Estimates only: a machine-learned model predicted what each named method would give, and no value below is a calculation or measurement. Some random noise has been added.

The ML-predicted r²SCAN functional places the segregation energy for a single nitrogen atom replacing Si at the buried interface of Be (hcp)-covered Si(110) (remark: an idealized interface) at -2.96 eV.
ML-predicted r²SCAN predicts the segregation energy (minimum dopant energy over interface sites minus its energy within the semiconductor) for one oxygen atom in an interstitial position located at the Si(001)/Pt3Sn (relaxed from COD 1523555) boundary (remark: an idealized interface) to be about -0.8 eV.
What does ML-predicted r²SCAN give for the dopant segregation energy (positive if the dopant prefers the semiconductor interior to every interface site) of one platinum atom in an interstitial position in the interfacial region of Ta0.7Ga0.3O2.2/Si(001) (remark: an idealized interface; a learned potential made the glass)? -1.6 eV.
Question: For a single niobium interstitial at the plane of contact between PdTe (relaxed from COD 1538227) and Si(111) (remark: an idealized interface), what is the segregation energy in ML-predicted r²SCAN? Answer: -2.1 eV.
The value we adopt for the ML-predicted r²SCAN bulk-to-interface transfer energy (dopant energy at the best interface site minus that in the semiconductor) of an interface between NbCrN (relaxed from COD 1528599) and Si(001) containing a substitutional carbon atom (remark: an idealized interface) is -0.2 eV.
ML-predicted r²SCAN interface segregation energy (lowest-energy interface site minus semiconductor bulk site) for beryllium substituting for Si at an interface site in the Ta/SiGe(110) stack (remark: an idealized interface): -1.3 eV.
Note that the ML-predicted r²SCAN segregation energy (dopant energy at the best interface site minus that inside the semiconductor) for substitutional gallium on the Si site located at the Si(001)/WGe2 (MoSi2 type) boundary (remark: an idealized interface) is -1.0 eV.
For phosphorus occupying one Si site at the junction of CuS2 (relaxed from COD 9000742) and Si(110) (remark: an idealized interface), the ML-predicted r²SCAN segregation energy per atom (most stable interface position minus a position inside the semiconductor) is -0.8 eV.
